In place of calculations or measurements, all entries below give a machine-learned model's estimate of what the named method would yield. Some random noise has been added.

According to surrogate DFT-HSE06, the neutral-interstitial binding energy for interstitial nickel added to a single P2V defect in diamond cubic Si (Fd-3m) equals 3.77 eV.
Here the binding energy (positive if they attract) (between neutral defects) for an arsenic–vacancy defect pair (As_{Ge}–V_{Ge}) in zinc blende SiGe (alloy in an ordered configuration) is given by surrogate DFT-HSE06 as 1.79 eV.
Next is the carbon interstitial bound to a complex of one vacancy and four Sn on adjoining lattice sites in Ge, where surrogate DFT-HSE06 puts the interstitial detachment energy (cost of moving the added interstitial far from the cluster, all species neutral) at 4.07 eV.
The surrogate DFT-HSE06 number for the overall binding energy of a cluster of one Sb and three As substituted next to a vacancy in Ge (remark: all defects neutral) is 6.1 eV.
Property: binding energy (positive if bound) for neutral defects; system: Ga on Si's site next to interstitial Hf in zinc-blende SiGe (F-43m, an ordered alloy); surrogate DFT-HSE06 value: 1.3 eV.
Surrogate DFT-HSE06 predicts the capture energy (drop in energy on adding one neutral interstitial to the neutral cluster) for Si containing one chlorine atom in an interstitial position attached to a monovacancy with three Sn substituted in its first shell to be 2.7 eV.
According to surrogate DFT-HSE06, the cumulative binding energy for a vacancy decorated with one C and one Ga on adjacent substitutional sites in diamond cubic Si (Fd-3m) (remark: all defects neutral) equals 1.86 eV.
Here the binding energy (> 0 is attractive) for neutral pair from neutral constituents for interstitial Au next to interstitial N in diamond cubic Si (Fd-3m) is given by surrogate DFT-HSE06 as 1.5 eV.
The surrogate DFT-HSE06 prediction for the interstitial trapping energy (energy before capture minus energy after, neutral charge states throughout) of a vacancy decorated with four Si on adjacent substitutional sites in diamond-cubic Ge (Fd-3m) after capturing chlorine at an interstitial site is 2.6 eV.
